ML-r2SCAN gives monoclinic Co3Rb8S8 (space group C2/m) a D_calc of 3.18 g/cm3. ML-r2SCAN predicts that tetragonal MgPd12Pt3 (space group P4/mmm) has an absorption cross section per unit volume of a small sphere in water from 400 to 700 nm of 15.0 μm²/μm³. ML-r2SCAN+rVV10 predicts that the (010) orthorhombic Cu2KNbS4 surface (space group Ama2) has an estimated surface gap of 1.89 eV. ML-r2SCAN+rVV10 with HSE06 band edges gives the cubic ZrO2(111)/AlP(110) heterojunction a conduction band offset ΔE_c (positive if lower in AlP) of 0.18 eV.